Surrogate-model predictions

compound & symmetry & system & functional & result \\
\hline
polar orthorhombic HfO2 & Pca21 & complex of substitutional Sn on the Hf sublattice and Zr at a Hf site & surrogate HSE06 & stabilization energy of the pair in Sn_Hf(-2) + Zr_Hf(0) → Sn_Hf–Zr_Hf(-2) 0.07 eV \\
monoclinic ZrO2 & P21/c & In_Zr-Nb_Zr pair & surrogate HSE06 & binding energy (positive if they attract) (In_Zr(-1) + Nb_Zr(+1) → In_Zr–Nb_Zr(0)) 0.31 eV \\
HfSiO4 & I41/amd & B occupying one Si site next to Sb on the Hf sublattice & ML-HSE06 & binding energy of the 0 complex 0.62 eV \\
beta-Si3N4 & P63/m & substitutional Hf on the Si sublattice next to Te at a N site & surrogate HSE06 & binding energy for E_F pinned at mid-gap 0.3 eV \\
α-quartz SiO2 & - & complex of substitutional Sr on the Si site and a single Zr atom replacing Si at nearest-neighbour separation & ML-estimated HSE06 & pair binding energy at total charge +2 0.71 eV \\
CuAu-I ordered InGaAs2 & - & Li occupying one In site and an interstitial F atom side by side, an ordered alloy & ML-estimated HSE06 & binding energy for all-neutral constituents 1.33 eV \\
alpha-Al2O3 & R-3c & H interstitial paired with Lu substituting for Al at nearest-neighbour distance & ML-estimated HSE06 & binding energy of the complex formed via Lu_Al(0) + H_i(+1) → Lu_Al–H_i(+1) 0.27 eV \\
wurtzite ZnO & P63mc & Sn on Zn's site next to interstitial vanadium (V, which isn't a vacancy) & surrogate HSE06 & complex binding energy (energy released on pairing) for neutral defects 0.51 eV \\